Machine-learning estimates, not calculations

Compound; Symmetry; System; Theory; Result
beta-gallium(III) oxide; -; complex formed by an aluminum-on-gallium substitution and a phosphorus-on-gallium substitution; ML-predicted HSE06; binding energy (positive if they attract) (Al_Ga(0) + P_Ga(+2) → Al_Ga–P_Ga(+2)) 0.03 eV
m-zirconium dioxide; -; complex formed by a nitrogen-on-oxygen substitution and nitrogen at an interstitial site; ML-predicted HSE06; binding energy (positive if they attract) (between neutral defects) 2.35 eV
α-aluminum oxide; R-3c; complex formed by an indium-on-aluminum substitution and a zirconium-on-aluminum substitution; ML-estimated HSE06; binding energy (positive if they attract) (between neutral defects) 0.21 eV
zinc(II) oxide; -; complex formed by a carbon-on-zinc substitution and a nitrogen-on-oxygen substitution; ML-estimated HSE06; binding energy (positive if they attract) (C_Zn(+2) + N_O(+2) → C_Zn–N_O(+4)) 1.25 eV
calcium fluoride; Fm-3m; complex formed by a molybdenum-on-calcium substitution and a nitrogen-on-fluorine substitution; estimated HSE06; binding energy (positive if they attract) (between neutral defects) 5.93 eV
wurtzite AlN; P63mc; Na on Al's site next to Ta on Al's site; surrogate HSE06; binding energy (positive if they attract) (Na_Al(-2) + Ta_Al(0) → Na_Al–Ta_Al(-2)) 0.29 eV
wurtzite beryllia; P63mc; complex formed by a niobium-on-beryllium substitution and vanadium at an interstitial site; estimated HSE06; binding energy (positive if they attract) (Nb_Be(-1) + vanadium_i(-1) → Nb_Be–vanadium_i(-2)) 2.67 eV
4H-silicon carbide; P63mc; complex formed by a chlorine-on-carbon substitution and a chlorine-on-carbon substitution; estimated HSE06; binding energy (positive if they attract) (Cl_C(0) + Cl_C(+1) → Cl_C–Cl_C(+1)) 1.04 eV
wurtzite GaN; P63mc; Be on Ga's site next to interstitial K; ML-estimated HSE06; binding energy (positive if they attract) (between neutral defects) 3.69 eV
alpha-quartz silicon dioxide; -; complex formed by a calcium-on-silicon substitution and sodium at an interstitial site; ML-estimated HSE06; binding energy (positive if they attract) (Ca_Si(-2) + Na_i(+1) → Ca_Si–Na_i(-1)) 2.64 eV
rhombohedral LAO; R-3c; complex formed by carbon at an interstitial site and cobalt at an interstitial site; ML-estimated HSE06; binding energy (positive if they attract) (C_i(+4) + Co_i(+3) → C_i–Co_i(+7)) -1.49 eV
zinc-blende ZnS; -; complex formed by a beryllium-on-zinc substitution and a copper-on-zinc substitution; estimated HSE06; binding energy (positive if they attract) (Be_Zn(0) + Cu_Zn(-1) → Be_Zn–Cu_Zn(-1)) 0.08 eV
silicon; -; complex formed by a silver substitutional and chromium at an interstitial site; estimated HSE06; binding energy (positive if they attract) (Ag_Si(0) + Cr_i(+1) → Ag_Si–Cr_i(+1)) 1.03 eV
hexagonal lanthana; P-3m1; complex formed by an arsenic-on-oxygen substitution and a germanium-on-lanthanum substitution; estimated HSE06; binding energy (positive if they attract) (As_O(-1) + Ge_La(-1) → As_O–Ge_La(-2)) 1.18 eV
m-hafnia; -; complex formed by a phosphorus-on-oxygen substitution and lithium at an interstitial site; ML-HSE06; binding energy (positive if they attract) (P_O(+1) + Li_i(+1) → P_O–Li_i(+2)) 0.11 eV
cubic diamond (carbon); -; complex formed by an oxygen substitutional and lithium at an interstitial site; surrogate HSE06; binding energy (positive if they attract) (between neutral defects) 4.55 eV